Approximate values from a learned model for real and hypothetical materials (not simulated directly)

When CaAl12Ge4Te27 in P-3, no. 147 (300 K) is calculated with ML-r2SCAN, the κ_lat without phonon-isotope scattering is 1.0 W/mK. We ran ML-r2SCAN on Mg31CdO32 in P-421c (at 300 K) and found that its κ_lat without phonon-isotope scattering is 28 W/mK. We ran ML-r2SCAN on sodium disilicate in Imm2, no. 44 (temperature: 300) and found that its direction-averaged phonon thermal conductivity of the isotopically pure crystal at 300 K from the Boltzmann transport equation with r2SCAN is 6 W/mK. When K2MnTe2 in Ibam (at 300 K) is calculated with ML-r2SCAN+rVV10, the κ_lat without phonon-isotope scattering is 1.1 W/mK.